Machine-learning estimates, not calculations

Formula & Theory & Remark & Ideal work of separation (W$_{sep}$) [J/m2] \\
\hline
rutile-type IrO$_2$ (110) grown on cubic MgSe$_2$ (100) & ML-predicted r²SCAN+rVV10 & this method failed a lab check: work of separation & 2 \\
WC-type ZrTe (10$\bar{1}$0) grown on hexagonal MoC (11$\bar{2}$0) & ML-predicted r²SCAN+rVV10 & - & 1.2 \\